ML-r2SCAN+rVV10 gives amorphous Si65B19Y16 oxynitride with 48% N (remark: a learned potential made the glass) a formation energy of -2.08 eV/atom.

ML-r2SCAN+rVV10 gives glassy SiH (density 1.720 g/cm³) (remark: a learned potential made the glass) a formation energy of 0.16 eV/atom.

ML-r2SCAN+rVV10 gives glassy Na0.44Si0.34B0.22Ox (remark: a learned potential made the glass) a formation energy of -2.61 eV/atom.

ML-r2SCAN+rVV10 gives glassy Ta0.76La0.15Ca0.09Ox (remark: a learned potential made the glass) a formation energy of -3.19 eV/atom.

ML-r2SCAN+rVV10 predicts that amorphous La45Al29Hf26 oxynitride with 36% N (remark: a learned potential made the glass) has a formation energy of -2.81 eV/atom.

ML-r2SCAN+rVV10 predicts that glassy hafnium gallium boron oxynitride (Hf0.44Ga0.29B0.27O0.688N0.688) (remark: a learned potential made the glass) has a formation energy of -2.03 eV/atom.

ML-r2SCAN+rVV10 predicts that glassy Se0.5Sb0.35S0.1In0.05 (remark: a learned potential made the glass) has a formation energy of -0.24 eV/atom.

ML-r2SCAN+rVV10 gives glassy Sn0.59Mg0.16Hf0.15Te0.1Ox (remark: a learned potential made the glass) a formation energy of -2.18 eV/atom.

ML-r2SCAN+rVV10 gives amorphous Ga85La15 oxynitride with 41% N (remark: a learned potential made the glass) a formation energy of -1.64 eV/atom.

ML-r2SCAN+rVV10 gives glassy aluminum hafnium oxynitride (Al0.73Hf0.27O0.801N0.556) (remark: a learned potential made the glass) a formation energy of -2.52 eV/atom.

ML-r2SCAN+rVV10 predicts that glassy La0.77Zr0.18Hf0.05Ox (remark: a learned potential made the glass) has a formation energy of -3.71 eV/atom.

ML-r2SCAN+rVV10 predicts that glassy Y0.85Si0.15Ox (remark: a learned potential made the glass) has a formation energy of -3.73 eV/atom.

ML-r2SCAN+rVV10 predicts that amorphous Si64Ir24Al12 oxynitride with 46% N (remark: a learned potential made the glass) has a formation energy of -1.87 eV/atom.

ML-r2SCAN+rVV10 gives amorphous Ge21Si21Te58 (remark: a learned potential made the glass) a formation energy of 0.05 eV/atom.

ML-r2SCAN+rVV10 gives amorphous Ge26Te58Se16 (remark: a learned potential made the glass) a formation energy of 0.01 eV/atom.

ML-r2SCAN+rVV10 gives glassy boron silicon magnesium oxynitride (B0.58Si0.23Mg0.19O0.608N0.608) (remark: a learned potential made the glass) a formation energy of -1.80 eV/atom.

ML-r2SCAN+rVV10 predicts that amorphous Sn70Si18Nb12 oxide (remark: a learned potential made the glass) has a formation energy of -2.06 eV/atom.

ML-r2SCAN+rVV10 gives glassy B0.96Ta0.04Ox (remark: a learned potential made the glass) a formation energy of -2.60 eV/atom.

ML-r²SCAN predicts that melt-quenched amorphous Nb0.65Zr0.35 (remark: a learned potential made the glass) has a formation energy of 0.16 eV/atom.

ML-r2SCAN+rVV10 gives amorphous Sn72As17Ti11 oxide (remark: a learned potential made the glass) a formation energy of -1.86 eV/atom.

ML-r2SCAN+rVV10 gives glassy Ti0.62Hf0.21Y0.17Ox (remark: a learned potential made the glass) a formation energy of -3.52 eV/atom.

ML-r2SCAN+rVV10 gives amorphous As51Li28Zn18In3 oxide (remark: a learned potential made the glass) a formation energy of -1.79 eV/atom.

ML-r2SCAN+rVV10 gives glassy Ge0.42Se0.41S0.1Sb0.07 (remark: a learned potential made the glass) a formation energy of -0.13 eV/atom.

ML-r2SCAN+rVV10 gives amorphous Sc62Ta31Ba7 oxide (remark: a learned potential made the glass) a formation energy of -3.52 eV/atom.